# Properties predicted by machine learning for known or invented materials (not simulated directly)

[ML-DD-r2SCANH with spin-orbit coupling] C₅H₆OS (P2₁2₁2₁, #19): predicted bandgap = 5.98 eV
[ML-r2SCAN] Ga₆Sr₄S₁₃ (I-43m, #217): E_form = -1.40 eV/atom
[ML-HSE06] MgBaO₂ (P3₁21, #152): predicted bandgap = 4.77 eV
[ML-r2SCAN+rVV10 with HSE06 band edges] MnGa(001)/InGaO₃(10-12) Schottky contact (remark: this method failed a lab check): ΦBn = -0.13 eV
[ML-r2SCAN with HSE06 band edges] Pd₂B deposited on GaN(000-1) (remark: this method failed a lab check): ΦBn = 0.80 eV
[ML-r2SCAN+rVV10 with HSE06 band edges] monolayer Bi2Te3 on Ir(111) (remark: this method failed a lab check): ΦBn = -0.59 eV
[ML-r2SCAN] CuYCaSeS₂ (Cmcm, #63): low-frequency dielectric constant = 15.1
[ML-r2SCAN+rVV10] amorphous As₄₁Sb₁₅Te₄₄ (remark: a learned potential made the glass): volumetric mass density = 5.51 g/cm^3